Surrogate-model predictions

1. HfSiS(001) (P4/nmm) on a Nb3Si2(100) (P4/mbm) substrate: surrogate r2SCAN+rVV10 W_sep 1.99 J/m2
2. TiO2(112) (I41/amd) on an InGaP2(112) (P-4m2) [zincblende (110)] substrate: surrogate r2SCAN+rVV10 W_sep 0.43 J/m2